Neither calculated nor measured, every value below is a machine-learned model's estimate of what the named method would find. Some random noise has been added.

Entry for B at an interstitial site at the buried interface of ErAs (rock salt)-covered Si(001) (remark: an idealized interface): surrogate r2SCAN segregation energy per atom (most stable interface position minus a position inside the semiconductor) = about -3.4 eV.
With surrogate r2SCAN, the work of separation (relaxed separated slabs minus the joined interface, per unit area, with the impurity on its preferred side) for a layer of Ag(111) on a substrate of CuAl2-type Ni2B(112) with F at a dose of 4.2e14 cm^-2 sandwiched between them (remark: not checked against measurements) is 1.2 J/m².
In surrogate r2SCAN, the work of adhesion (energy per area to part the interface into relaxed surfaces, leaving the impurity where the energy is lower) associated with Ru(0001) deposited over N at a coverage of 0.31 ML on HfO2(001) (baddeleyite structure) (remark: not checked against measurements) is about 1.0 J/m².
In surrogate r2SCAN, the interface segregation energy (referenced to the dopant inside the semiconductor, negative if the best interface site attracts it) associated with the N_i defect at the boundary between Si(110) and a film of Ga (remark: an idealized interface) is about -1.6 eV.
For the neutral complex binding energy of Ta occupying one Ga site adjacent to one S atom in place of a host P atom in zinc-blende GaP, surrogate HSE06 yields 0.5 eV.
For an interstitial Ti atom at the plane of contact between NiGa (CsCl type) and Si(111) (remark: an idealized interface), the surrogate r2SCAN dopant segregation energy is about -1.6 eV.
For the binding energy (neutral pair relative to its separate neutral parts, positive if bound) for substitutional C on the O site and the As_Ge substitutional defect side by side in quartz-type GeO2, the surrogate HSE06 value is 2.91 eV.
